Estimated by a model fitted to DFT

| Crystal | System | Method | Binding energy (positive if they attract) (Mg_Ga(-1) + P_Sb(0) → Mg_Ga–P_Sb(-1)) [eV] |
|---|---|---|---|
| GaSb (gallium antimonide) | pair made of magnesium on the gallium site and phosphorus on the antimony site | ML-HSE06 | 0.41 |